These calculated values have been blurred a little, so none is exact

Formula, Space group, Case, Theory, Remark, Result
HfZrO4, Pc, "substitutional C on the O sublattice paired with a F atom occupying an O site, an ordered alloy", approximate HSE06, -, transition level above valence band (+3/+1) 3.06 eV
α-Al2O3, R-3c, nearest-neighbour configuration of one Ca atom in place of a host Al atom and the Ca_Al substitutional defect, approximate HSE06, -, -1/-2 thermodynamic level (from VBM) 1.95 eV
4H-SiC, P63mc, P-on-C substitution paired with the Si monovacancy at nearest-neighbour distance, approximate HSE06, P_C–v_Si can rearrange into a lower defect, thermodynamic charge transition level (-2/-3) from the valence band 2.79 eV
m-ZrO2, -, complex of substitutional Mg on the Zr sublattice and Sr at a Zr site, approximate HSE06, the host may rearrange around Mg_Zr–Sr_Zr(0); the host may rearrange around Mg_Zr–Sr_Zr(-2), energy of the 0/-2 transition above the valence band top 1.18 eV
monoclinic HfO2, -, one Ba atom in place of a host Hf atom adjacent to Ca occupying one Hf site, approximate HSE06, the host may rearrange around Ba_Hf–Ca_Hf(-2), transition level above valence band (-2/-4) 2.63 eV
diamond cubic Si, -, complex of the N-on-Si substitution and Ge on the Si sublattice at nearest-neighbour separation, approximate HSE06, -, transition level above valence band (0/-1) 0.68 eV